Machine-learning estimates, not calculations

According to estimated HSE06, the nearest-neighbour pair of one Al atom in place of a host N atom and substitutional Y on the Al site in wurtzite AlN (remark: shallow levels aren't counted) has a distance of the +2/+1 level below the conduction band of 2.74 eV.